Estimates, from a fitted model

Each compound, then its ML-estimated lattice parameter a [Å]
LaCeSn4 (Fd-3m): 6.042
Al-Sr-Rh compound Al12Sr3Rh4 (P63/mmc): 8.92
MgErAl (P-62m): 7.55
Hf-Pd-Bi compound Hf4PdBi2 (I4/mcm): 11.09
Al2Cr3C (P4132): 6.81
Yb0.01Hf0.99Mn2 (P63/mmc): 5.086
manganese antimonide MnSb5 (P6322): 5.941
scandium aluminum iron germanide Sc0.946Al7.95Fe3.934Ge0.05 (I4/mmm): 8.50
Rb4K2Si2CuO8 (P42/mnm): 9.22
Co8.93Fe0.07S8 (Fm-3m): 7.82
lithium titanium zinc oxide Li2TiZnO4 (Fm-3m): 5.197
Al12P3Rh4 (P63/mmc): 7.73
Rb0.1Li0.9TaN2 (I-42d): 5.094
barium strontium titanium oxide BaSr2Ti2O7 (P-421m): 3.983
Co7Sb8Cu9 (Fm-3m): 6.069
Ce(SiFe)2 (I4/mmm): 3.989